At the ML-r2SCAN meta-GGA level, the neutral V(Ir) defect in UCoCuIr (Pnma) (Ir-rich) shows a defect formation enthalpy ΔH_f of 2.20 eV.
At the ML-r2SCAN meta-GGA level, a dilute Ca solute in Ni (Fm-3m) shows a solution energy relative to the elemental solute of 1.81 eV.
According to ML-r²SCAN+U, NdAl4CrCo2O11 (R-3m) (at 300 K) has a phonon thermal conductivity of the isotopically pure crystal of 9.3 W/mK.
At the ML-r2SCAN meta-GGA level, Rb2KMg3H9 (R-3m) shows a rigidity modulus of 23.8 GPa.
At the ML-r2SCAN meta-GGA level, Mn2Au2Ni2SnGe (Amm2) shows a bulk modulus B_0 of 124 GPa.
At the ML-HSE06 hybrid DFT level, Ni2PtCu (I4/mmm) shows an estimated band gap E_g of 0.00 eV.
At the ML-r²SCAN+rVV10 level, Ba2GeS4 (Ama2) shows a bulk modulus B_0 of 35.2 GPa.
According to ML-r2SCAN meta-GGA, Mo3Si on AlN(0001) has an interface energy E_int of 2.63 J m-2.
According to ML-r2SCAN meta-GGA, Nb4Rh17Se4 (Cm) has a rigidity modulus of 64 GPa.
According to ML-r²SCAN+U, C28H34N4O2 (P-1) has a rigidity modulus of 5.4 GPa.
At the ML-HSE06 + spin-orbit coupling level, the interface of InAsSb (12.5% Sb) with In0.625Al0.3125Ga0.0625As, strained to In0.25Al0.75Sb (001) (remark: this method failed a lab check) shows a valence-band edge of InAs0.875Sb0.125 above that of In0.625Al0.3125Ga0.0625As of 0.09 eV.
According to ML-r²SCAN+rVV10, the (118) surface of ScSi2 (I41/amd) has a surface energy γ of 1.25 J m-2.
At the ML-r²SCAN+rVV10 level, the (1 0 2) surface of AgFe2GaSe4 (I-42m) shows an ionization potential (IP) of 5.33 eV.
According to ML-HSE06 hybrid DFT, the N(O) defect in calcium orthogermanate (Ca2GeO4) (I4/mmm) (remark: further charges may be stable) has a (0/1-) acceptor level above the valence band of 1.93 eV.
At the ML model of a dielectric-dependent hybrid + spin-orbit coupling level, the interface of SrTiO3 with Sr0.5Ca0.5Hf0.5Sn0.5O3, strained to SrSnO3 (001) (remark: this method failed a lab check) shows a conduction-band edge of Sr0.5Ca0.5Hf0.5Sn0.5O3 above that of SrTiO3 of 2.42 eV.
According to ML-r²SCAN+rVV10 with HSE06 band edges, orthorhombic Cs2P3 (111) deposited on cubic BAs (110) has a valence-band edge of Cs2P3 above that of BAs of 0.55 eV.
According to ML-HSE06 hybrid DFT, Lu3Sb2O10 (C2/m) has an estimated band gap E_g of 0.31 eV.
At the ML-r2SCAN meta-GGA level, Na6VH8 (Fm-3m) (at 300 K) shows a phonon thermal conductivity of the isotopically pure crystal of 4.5 W/mK.
At the ML-r²SCAN+rVV10 level, CuZn(110) on LiCl(110) (rock salt structure) (remark: this method failed a lab check) shows a work of separation (WoS) of 0.42 J m-2.
According to ML-r²SCAN+rVV10, PbCa2Sb2Te3 (P4/nmm) has an E_f of -0.99 eV/atom.
According to ML-r²SCAN with HSE06 band edges, V2C on 4H-SiC(0001) (remark: this method failed a lab check) has a φ_Bn of 1.27 eV.
At the ML-r2SCAN meta-GGA level, K2In2Al2P4O16(OH)2 (P-1) shows a high-frequency dielectric constant ε_∞ of 2.63.
At the ML-r2SCAN meta-GGA level, TiC on top of Si (111) shows an interface energy E_int of 0.82 J m-2.
According to ML-r²SCAN+rVV10, amorphous La59Ni30B11 oxide (remark: a learned potential made the glass) has a material density of 5.97 g cm⁻³.